K3Ag2Rh2Au3F20 (P-1) was studied in ML-r2SCAN meta-GGA, where its phonon free energy at 298 K equals -3 meV atom⁻¹.